ML-DFT (r2SCAN) predicts that Zn3WO6 (P6_3/mcm) has a Fröhlich polaron constant α of conduction electrons of 2.4.

ML-r²SCAN + spin-orbit coupling gives CaBr2 (P-3m1) a spin-splitting parameter α of the valence band of 0.000 eV Å.

ML-DFT (r2SCAN) gives SrMgTiO4 (Imma) a h⁺ polaron eff. mass of 6 m0.

ML-DFT (r2SCAN) predicts that Na4Zn2SnGe (P63/mmc) has a vibrational free energy at 100 K of 18 meV per atom.

ML-DFT (r2SCAN) gives ZrZn3 (I4/mmm) a bulk modulus divided by modulus of rigidity of 2.4.

ML-DFT (r2SCAN) predicts that Eu2Mn3Co10Ge3Au3 (P-62m) has a visible light transmittance of a 10 nm film of 24 %.

ML-DFT (r2SCAN) predicts that BAuS4O7 (Pnn2) has a bulk modulus divided by modulus of rigidity of 1.9.

ML-DFT (r2SCAN) predicts that VIrPd8Rh (C2/m) has an absolute spin polarisation at the Fermi level of 1 %.